Estimates only: a machine-learned model predicted what each named method would give, and no value below is a calculation or measurement. Some random noise has been added.

This section concerns the Te_Si substitutional defect at the interface between amorphous Sc2O3 and Si3Ge(001) (remark: an idealized interface; a learned potential made the glass), whose segregation energy (final minus initial energy as the dopant leaves the semiconductor interior for the best interface site) in ML-r2SCAN is about -1.2 eV.
System: the Zn interstitial adjacent to the Na_i defect in Ge; functional: ML-HSE06; pair binding energy (neutral charge states, negative if unbound): 0.7 eV.
If you need the segregation energy (dopant energy at the best interface site minus that inside the semiconductor) for an interface between amorphous Al0.6Hf0.4O1.7 and SiGe(001) containing the C_Si substitutional defect (remark: an idealized interface; a learned potential made the glass), ML-r2SCAN gives -0.95 eV.
Applied to the 1NN complex of substitutional Ag on the Zn site with the Ni_i defect in zinc-blende ZnTe (remark: all defects neutral), ML-HSE06 gives the pair binding energy as about 1.8 eV.
The table lists the ML-r2SCAN segregation energy per dopant atom for a single Sb atom replacing Si at the interface between VGe2 (CrSi2 type) and Si(110) (remark: an idealized interface) as about -1.0 eV.
For Si containing a single Na interstitial attached to the Al2V complex, the incremental binding energy (separate cluster and interstitial minus the combined complex, all neutral) expected from ML-HSE06 is 1.6 eV.
The short answer is that the ML-r2SCAN separation energy per unit area (after relaxation, impurity kept on the side that minimizes the energy) for Sn(100) in contact with CoSi(110) (FeSi structure) across an interface containing 8.6 atoms of Mg per square nanometre (remark: not checked against measurements) is 1.4 J/m2.
